Estimates for ideal, clean interfaces

surrogate r²SCAN+rVV10 run on rhombohedral Sb(0001) on an A15 Nb3Au(100) substrate finished: work of separation per unit area = 2.2 J m⁻²
surrogate r²SCAN+rVV10 run on rhombohedral TlSbTe2(0001) on a monoclinic Zn2V2O7(110) substrate finished: work of separation per unit area = 0.3 J m⁻²
surrogate r²SCAN+rVV10 run on cubic YB12(111) on a hexagonal SrAgP(0001) substrate (remark: this method failed a lab check: work of separation) finished: work of separation per unit area = 1.3 J m⁻²
surrogate r²SCAN+rVV10 run on rhombohedral Fe2O3(0001) on a hexagonal CdS(0001)A substrate finished: work of separation per unit area = 1.1 J m⁻²
surrogate r²SCAN+rVV10 run on body-centered cubic V(110) on an orthorhombic Ba2ZnBi2(110) substrate (remark: this method failed a lab check: work of separation) finished: work of separation per unit area = 1.3 J m⁻²
surrogate r²SCAN+rVV10 run on tetragonal Zr5Te4(110) on a cubic PtSn2(110) substrate finished: work of separation per unit area = 1.1 J m⁻²
surrogate r²SCAN+rVV10 run on cubic perovskite KTaO3(110) on a hexagonal Si3N4(10-10) substrate finished: work of separation per unit area = 1.7 J m⁻²
surrogate r²SCAN+rVV10 run on bcc Cs(100) on a cubic LaZn(100) substrate finished: work of separation per unit area = 0.6 J m⁻²